Surrogate-model predictions:

melt-quenched amorphous Ti79Zn16Ta5 / ML-r²SCAN (remark: a learned potential made the glass) / average atomic coordination 12.1
glassy Zr66C8H26 (mass density 2.103 g cm⁻³) / ML-r2SCAN+rVV10 (remark: a learned potential made the glass; the potential biases the coordination) / average atomic coordination 8.3
melt-quenched amorphous Co67Cu29Zr4 / ML-r²SCAN (remark: a learned potential made the glass) / average atomic coordination 12.5
melt-quenched amorphous Fe76Hf12Co7Si5 / ML-r²SCAN (remark: a learned potential made the glass) / average atomic coordination 12.6